Rough figures, taken from calculations and perturbed at random

With approximate HSE06, we obtain for B on Ga's site next to Ca on Ga's site in alpha-GaN a transition level above valence band (0/-1) of 0.92 eV.

With approximate HSE06, we obtain for Mn(i) [+2] in SiC (F-43m) (3C, unpaired electrons: 5) a diffusion barrier (in all three dimensions) of 2.6 eV.

Calculations on one C atom in place of a host O atom in the first coordination shell of interstitial Cu in monoclinic HfO2 with approximate HSE06 (remark: a level of C_O–Cu_i may be missing) yield an energy released by the reaction C_O(-1) + Cu_i(+1) → C_O–Cu_i(0) of 1.69 eV.

Calculations on N at an O site beside N at an O site in alpha-Al2O3 (R-3c) with approximate HSE06 (remark: N_O–N_O(+4) may not be converged; the host may rearrange around N_O–N_O(+3); the host may rearrange around N_O–N_O(+4)) yield a transition level above valence band (+4/+3) of 0.96 eV.

With approximate HSE06, we obtain for substitutional gallium on the aluminum sublattice next to a V_N vacancy in wurtzite AlN a position of the +3/+2 level above the VBM of 0.77 eV.

With approximate HSE06, we obtain for one C atom in place of a host O atom immediately neighbouring an extra Ga atom between lattice sites in monoclinic Ga2O3 (remark: C_O–Ga_i(+6) may not be converged) a ε(+6/+3) measured down from the conduction band edge of 2.36 eV.

With approximate HSE06, we obtain for a Na_i interstitial beside zinc at a silicon site in Si-I a neutral complex dissociation energy of 1.33 eV.

With approximate HSE06, we obtain for a nearest-neighbor pair of Ta replacing a Zr atom and N substituting for O in baddeleyite (ZrO2) a transition level above valence band (0/-1) of 5.27 eV.

With approximate HSE06, we obtain for a nearest-neighbor pair of a H_i interstitial and a vacancy on the hafnium site in HfZrO4 (Pc) (an ordered alloy) (remark: the host may rearrange around v_Hf–H_i(+1); v_Hf(0) can rearrange into a lower defect; the host may rearrange around v_Hf(0); v_Hf can rearrange into a lower defect) a fixed-charge binding energy (q = +1) of 1.44 eV.

Calculations on a complex of tungsten in place of one indium atom and an extra, interstitial oxygen atom in bixbyite In2O3 (Ia-3) with approximate HSE06 yield a +3/+1 thermodynamic level (from VBM) of 1.74 eV.